{"compound": "Ag(NH3)CN", "space_group": "#57", "method": "ML-r²SCAN+rVV10", "CBM effective mass [m_0]": 0.61}
{"compound": "BiWBr6", "space_group": "#5", "method": "ML-r²SCAN+U+rVV10", "CBM effective mass [m_0]": 1.57}